Estimates for ideal, clean interfaces

Compound; Theory; Remark; Work of separation [J/m²]
NiSb(0001)/Ni3C(01-12); ML-estimated r²SCAN+rVV10; -; 4.03
VTc(100)/Sr3As4(110); ML-estimated r²SCAN+rVV10; this method failed a lab check: work of separation; 3.42
CoGa(110)/SrPd2(110); ML-estimated r²SCAN+rVV10; -; 2.64
YPd3(111)/CaI2(0001); ML-estimated r²SCAN+rVV10; this method failed a lab check: work of separation; 0.49
Pm-3m VTc(110) on P63/mmc Mg(0001); ML-estimated r²SCAN+rVV10; -; 2.88
MgAl2O4(001) with a Zr(0001) overlayer; ML-estimated r²SCAN+rVV10; this method failed a lab check: a work of adhesion's change between two substrates; 1.39
CrB(010)/CaAg(001); ML-estimated r²SCAN+rVV10; -; 2.19
SrIn2P2(10-10)/VFeSb(110); ML-estimated r²SCAN+rVV10; -; 1.54
Ti(0001)/Cu3Ge(100); ML-estimated r²SCAN+rVV10; -; 3.79
F-43m GaAs(100) on C2/c NdB3O6(10-1); ML-estimated r²SCAN+rVV10; -; 0.47
Fm-3m Ca(111) on R-3m LiCoO2(10-14); ML-estimated r²SCAN+rVV10; this method failed a lab check: work of separation; 2.03
LaPb3(111)/NbAs(101); ML-estimated r²SCAN+rVV10; -; 1.88